Approximate values from a learned model for real and hypothetical materials (not first-principles results).

Calculations on the NbS2–single-layer PtSe2 interface with ML-r2SCAN+rVV10 with HSE06 band edges (remark: this method failed a lab check) yield a barrier height ΦBn of 1.56 eV. With ML-r2SCAN+rVV10 with HSE06 band edges, we obtain for the IrO2(110)–single-layer WSe2 interface (remark: this method failed a lab check) a barrier height ΦBn of 1.75 eV. With ML-r2SCAN+rVV10 with HSE06 band edges, we obtain for the TiC(100)–single-layer Bi2Te3 interface (remark: this method failed a lab check) a barrier height ΦBn of -0.48 eV. With ML-r2SCAN+rVV10 with HSE06 band edges, we obtain for the Sb(0001)–single-layer MoTe2 interface (remark: this method failed a lab check) a barrier height ΦBn of 0.35 eV. Calculations on the NiSi2(110)–single-layer GaTe interface with ML-r2SCAN+rVV10 with HSE06 band edges (remark: this method failed a lab check) yield a barrier height ΦBn of 0.86 eV. With ML-r2SCAN+rVV10 with HSE06 band edges, we obtain for the Nb2CS2–single-layer PdSe2 interface (remark: this method failed a lab check) a barrier height ΦBn of 1.73 eV. Calculations on monolayer PdS2 on Ag(100) with ML-r2SCAN+rVV10 with HSE06 band edges (remark: this method failed a lab check) yield a barrier height ΦBn of 0.45 eV. With ML-r2SCAN+rVV10 with HSE06 band edges, we obtain for monolayer PtS2 on NiAl(110) (remark: this method failed a lab check) a barrier height ΦBn of 1.22 eV. Calculations on monolayer MoSSe (S side down) on Sn(101) with ML-r2SCAN+rVV10 with HSE06 band edges (remark: this method failed a lab check) yield a barrier height ΦBn of 0.38 eV. Calculations on the Sb(01-12)–single-layer SnS interface with ML-r2SCAN+rVV10 with HSE06 band edges (remark: this method failed a lab check) yield a barrier height ΦBn of 1.06 eV. Calculations on the NbS2–single-layer BiOCl interface with ML-r2SCAN+rVV10 with HSE06 band edges (remark: this method failed a lab check) yield a barrier height ΦBn of 1.57 eV. With ML-r2SCAN+rVV10 with HSE06 band edges, we obtain for the Ag(100)–single-layer GaS interface (remark: this method failed a lab check) a barrier height ΦBn of 0.45 eV. Calculations on the Ru(11-20)–single-layer HfSe2 interface with ML-r2SCAN+rVV10 with HSE06 band edges (remark: this method failed a lab check) yield a barrier height ΦBn of 0.40 eV. Calculations on the In(101)–single-layer phosphorene interface with ML-r2SCAN+rVV10 with HSE06 band edges (remark: this method failed a lab check) yield a barrier height ΦBn of 0.33 eV. With ML-r2SCAN+rVV10 with HSE06 band edges, we obtain for monolayer BiOCl on TiS2 (remark: this method failed a lab check) a barrier height ΦBn of 1.27 eV. With ML-r2SCAN+rVV10 with HSE06 band edges, we obtain for monolayer WSSe (Se side down) on Al(100) (remark: this method failed a lab check) a barrier height ΦBn of 1.07 eV.